According to ML-r²SCAN+U, RbNi4GeF12 (space group P-4m2) has a modulus of rigidity (G) of 31.4 GPa. At the ML-r²SCAN level, the Cu_Zr–Zr_Cu double antisite in Zr2Cu (space group I4/mmm) (charge: 0) shows a swap energy ΔE_swap for two nearby atoms of 2.08 eV.